Q: What does ML-hybrid DFT (HSE06) give for LiTiVO4(001) (space group #95) (from the bulk band edges)?
A: The ionisation energy is 5.2 eV.

Task: estimate the ML-DFT (r2SCAN) result for the (110) surface of Cu2HgGeF4 (space group Pmn21) (from the bulk band edges).
Answer: ionisation energy 5.0 eV

Q: What does ML-DFT (r2SCAN) give for Ga5As3Te3(010) (space group #8)?
A: The ionisation energy is 5.1 eV.

Task: estimate the ML-r2SCAN+rVV10 result for Ga(010) on B-ended ScB2(0001) (aluminium diboride structure) (remark: this method failed a lab check).
Answer: work of separation (WoS) 3.2 J/m2

Task: estimate the ML-DD-RSH-CAM result for the point defect V(Ta) in PbY8Ta3O21 (space group #5) (remark: further charges may be stable).
Answer: acceptor level (0/−) above E_v 1.7 eV

Q: What does ML-DFT (r2SCAN) give for Sr12Ca9NdInNi (space group #149)?
A: The formation energy per atom is 0.0 eV atom⁻¹.

Q: What does ML-DFT (r2SCAN) give for YLiNpO6 (space group #163)?
A: The m_h is 8 mₑ.

Task: estimate the ML-r2SCAN+U result for Sr4B2H2O7 (space group #38) (remark: without LO-TO splitting).
Answer: ω_max(Γ) 2546 cm^-1

Task: estimate the ML-DFT (r2SCAN) result for Cr4CoCu2O11(001) (space group #42).
Answer: surface formation energy 1.2 J/m2

Task: estimate the ML-r2SCAN+rVV10 result for amorphous 64ZnO–26WO3–10GeO2 (mol%) (remark: a learned potential made the glass).
Answer: E 64 GPa

Task: estimate the ML-DFT (r2SCAN) result for Ga5Hg3As10P (space group #42) (at a temperature of 300 K).
Answer: isotopically pure κ_ph 1.4 W/(m·K)

Task: estimate the ML-r2SCAN+U result for Mg6Co5P3O20 (space group P-1) (at 300 K).
Answer: isotopically pure κ_ph 5 W/(m·K)